These notes report only estimates from a machine-learned model of what the named methods would give, not calculations or measurements. Some random noise has been added.

The surrogate HSE06 result for the defect-pair binding energy of a vacancy immediately neighbouring one Se atom in place of a host Ge atom in germanium (remark: all defects neutral) is about 2.30 eV.
Checked the surrogate HSE06 neutral-pair binding energy (positive when the pair is more stable than its separate neutral parts) for the first-neighbour pair formed by a single Al interstitial and an interstitial Ag atom in germanium and got about 1.1 eV.
Within surrogate HSE06, the defect-pair binding energy (all species neutral, positive for attraction) for a single Cr atom replacing Si directly beside substitutional Fe on the Si site in SiGe, ordered as zinc blende (the real alloy is random) comes to 0.6 eV.
For the defect in Si made by adding N at an interstitial site to a dopant-vacancy complex of composition As3V, the interstitial binding energy (relative to the existing neutral cluster and a distant neutral interstitial, positive if bound) expected from surrogate HSE06 is 1.7 eV.
With surrogate HSE06, the pair binding energy (neutral charge states, negative if unbound) for the Mo-on-Ge substitution next to a single Si atom replacing Ge in germanium is 0.1 eV.
The short answer is that the surrogate HSE06 neutral-interstitial binding energy for the defect in Si made by adding the Ru interstitial to a cluster of one S substituted next to a vacancy is about 3.44 eV.
The surrogate HSE06 result for the complex binding energy (sum of the two neutral formation energies minus that of the neutral pair) of a substitutional Li atom next to a substitutional P atom in silicon is 2.19 eV.
For Si (Fd-3m) containing an extra Zn atom between lattice sites attached to a vacant site bordered by four Be in substitutional positions (remark: all defects neutral), we find the surrogate HSE06 stepwise interstitial binding energy to be about 3.2 eV.
At the surrogate HSE06 level, the neutral binding energy (referenced to the two isolated neutral defects, positive if pairing is favoured) for substitutional Cd on the Ge site adjacent to the Sc interstitial in SiGe (F-43m) is about 2.2 eV.
For reference, the surrogate HSE06 pair stabilization energy (energy saved by combining two neutral defects into a neutral complex) for the 1NN complex of a single Mn interstitial with Pt on the Ge sublattice in germanium is 1.9 eV.
Q: What is the surrogate HSE06 vacancy-dopant cluster binding energy (amount by which the neutral cluster lies below all its isolated neutral parts) for a complex of one vacancy and three Si on adjoining lattice sites in Ge (Fd-3m)? A: about 0.2 eV.
Method: surrogate HSE06; property: incremental interstitial binding energy; structure: the GaV complex in Si (Fd-3m) after capturing one Nb atom in an interstitial position (remark: all defects neutral); value: 2.87 eV.
Density functional theory with surrogate HSE06 puts the pair binding strength (energy by which the neutral pair lies below its separate neutral constituents) for SiGe (F-43m) with In on the Ge sublattice sitting right next to a vacancy left by a missing Si atom at 1.6 eV.
Property: interstitial binding energy (relative to the existing neutral cluster and a distant neutral interstitial, positive if bound); system: a single Co interstitial trapped by a vacancy decorated with four Al on adjacent substitutional sites in Si (Fd-3m); surrogate HSE06 value: 2.1 eV.
When the Ta_i defect with the Pd interstitial as its nearest neighbour in Si (Fd-3m) is treated with surrogate HSE06, the pair binding energy (neutral charge states, negative if unbound) is 1.1 eV.
Result for O at an interstitial site attached to a complex of one vacancy and one B on adjoining lattice sites in germanium, surrogate HSE06 level, attachment energy (one extra neutral interstitial joining a neutral cluster, positive if bound): 2.6 eV.
The table lists the surrogate HSE06 neutral-state binding energy for a single vanadium atom replacing Ge and Sr occupying one Ge site in adjacent positions in the SiGe, ordered as zinc blende (the real alloy is random) lattice as about 1.66 eV.
Checked the surrogate HSE06 neutral-interstitial binding energy for an extra H atom between lattice sites attached to a complex of one vacancy and two Bi on adjoining lattice sites in Ge (Fd-3m) and got about 1.5 eV.
